These calculated values have been blurred a little, so none is exact

{"formula": "3C-silicon carbide", "case": "B_C-Al_Si complex", "xc": "approximate HSE", "pair binding energy (> 0 is attractive) for EF at the CBM [eV]": -0.52}